Estimated by a model fitted to DFT

At the ML-predicted r²SCAN+rVV10 level, hexagonal Hf(0001) on top of orthorhombic LaYO3(100) (remark: this method failed a lab check: work of separation) shows a work of separation of 2.2 J/m^2.
At the ML-predicted r²SCAN+rVV10 level, tetragonal Mo5Si3(100) on top of tetragonal BaS3(001) (remark: this method failed a lab check: work of separation) shows a work of separation of 2.6 J/m^2.
According to ML-predicted r²SCAN+rVV10, Pa-3 CuS2(110) on P213 RuSi(110) (remark: this method failed a lab check: work of separation) has a work of separation of 2 J/m^2.
According to ML-predicted r²SCAN+rVV10, orthorhombic PbCl2(001) on top of cubic BP(100) has a work of separation of 0.3 J/m^2.
According to ML-predicted r²SCAN+rVV10, cubic ScAl3(110) on top of monoclinic Cu2SiS3(010) (remark: this method failed a lab check: work of separation) has a work of separation of 1.6 J/m^2.
According to ML-predicted r²SCAN+rVV10, C15 ScNi2(111) on top of monoclinic Li3TaO4(001) (remark: this method failed a lab check: work of separation) has a work of separation of 1.6 J/m^2.
According to ML-predicted r²SCAN+rVV10, P6/mmm MgB2(10-11) on P-3m1 CaCd2Sb2(01-11) (remark: this method failed a lab check: work of separation) has a work of separation of 1.2 J/m^2.
At the ML-predicted r²SCAN+rVV10 level, 413 MAX phase AlTi4N3(0001) on top of ferroelectric orthorhombic HfO2(100) (remark: this method failed a lab check: work of separation) shows a work of separation of 2.9 J/m^2.
According to ML-predicted r²SCAN+rVV10, L21 Co2FeAl(100) on top of bcc Cr(100) has a work of separation of 4.3 J/m^2.
At the ML-predicted r²SCAN+rVV10 level, cubic Ir(100) on top of rhombohedral Ni3S2(10-11) shows a work of separation of 3.1 J/m^2.
At the ML-predicted r²SCAN+rVV10 level, R-3m KLaS2(0001) on P63/mmc Li3P(0001) shows a work of separation of 0.6 J/m^2.
According to ML-predicted r²SCAN+rVV10, cubic FeNi3(100) on top of triclinic HfZrO4(001) [baddeleyite (001)] (remark: this method failed a lab check: work of separation) has a work of separation of 2.4 J/m^2.
According to ML-predicted r²SCAN+rVV10, Cmc21 Ag2GeS3(100) on I41/amd ScVO4(100) has a work of separation of 0.4 J/m^2.
At the ML-predicted r²SCAN+rVV10 level, C2/m Ni3Sn4(20-1) on R-3m RbSmO2(0001) (remark: this method failed a lab check: work of separation) shows a work of separation of 0.5 J/m^2.
At the ML-predicted r²SCAN+rVV10 level, orthorhombic SrSi6N8(100) on top of tetragonal Ba2ZrO4(001) shows a work of separation of 1.2 J/m^2.
According to ML-predicted r²SCAN+rVV10, a film of Sc(0001) on Mg-terminated aluminium diboride-type MgB2(0001) (remark: this method has passed no lab check, and failed one on pairs that react) has a work of separation of 2.1 J/m^2.
At the ML-predicted r²SCAN+rVV10 level, CrB-type NiB(010) on top of tetragonal SnO2(110) (remark: this method failed a lab check: work of separation) shows a work of separation of 1.3 J/m^2.
According to ML-predicted r²SCAN+rVV10, Pbam Ru5Si3(100) on P63mc GaN(10-10) (remark: this method failed a lab check: work of separation) has a work of separation of 2.7 J/m^2.
According to ML-predicted r²SCAN+rVV10, oP10-CrB4(101) on top of cubic YIr2(100) has a work of separation of 4.1 J/m^2.
At the ML-predicted r²SCAN+rVV10 level, Fm-3m HoS(100) on R-3 La4Ti3O12(10-14) (remark: this method failed a lab check: work of separation) shows a work of separation of 1.3 J/m^2.
According to ML-predicted r²SCAN+rVV10, orthorhombic V3B4(001) on top of rock-salt NaH(100) (remark: this method failed a lab check: work of separation) has a work of separation of 1.3 J/m^2.
At the ML-predicted r²SCAN+rVV10 level, monoclinic Pt6Si5(001) on top of rhombohedral B6As(0001) (remark: this method failed a lab check: work of separation) shows a work of separation of 3.6 J/m^2.
At the ML-predicted r²SCAN+rVV10 level, tetragonal BaTe2(112) on top of wurtzite CuI(10-10) shows a work of separation of 0.6 J/m^2.
According to ML-predicted r²SCAN+rVV10, Im-3m W(110) on P63/mcm Hf5Si3(10-10) has a work of separation of 5.6 J/m^2.